Estimates, from a fitted model

# ML-estimated band gap [eV]; ML-estimated bulk modulus [GPa]
Al0.63Ga0.37As | 2.16 75
Mn0.63Zn0.37GeN2 (Pna2_1) | 2.58 165
Zn0.998Pt0.002S | 3.67 77
Li6AsSe5I | 1.92 26.0
CaZnSe0.08S0.92O | 3.80 76
Ca1.8Ba0.2Si | 1.20 39.2
Ce15B8N22.5Se2.5 | 2.94 127
CdSiB3P5 | 2.03 128
Al0.003Ga0.997P | 2.28 87
In1.76Ga0.24HgS4 | 1.94 67
Eu2S0.75Se0.25O6 | 2.84 109
BaMgY2O5 | 5.26 124
GdSBr | 3.63 36.2
K6Ta0.73Nb3.27S25 | 1.95 19.3
Tl2SnTe3 | 0.34 19.4
Ca2Sn4O9F2 | 4.04 132
Ho3Te2Ag3O12 | 2.85 132
CoZn1.2Cu0.8O3 | 1.79 123
Sr0.4Sn0.6S | 1.74 43.7
Mn2TeO6 | 1.96 166
VInW2O8 (P2_1/c) | 1.55 82
Al0.9In0.1As | 2.22 72
CaScLiS3 (Cmcm) | 3.02 60
Ag3Bi3Sb3O2F17 | 3.48 43.1
CsAsO3 | 5.04 21.6
KNb0.68Ta0.32O3 | 3.19 145
Al5CuTe0.77Se7.23 | 2.62 47.3
Sr3SN | 1.53 54
Mo0.9V0.1Se2 | 1.30 46.6
LuGa3S6 | 2.95 51
CoH2Sn2N4 | 1.92 103
Ca0.95Zn0.05Mg2N2 | 3.24 107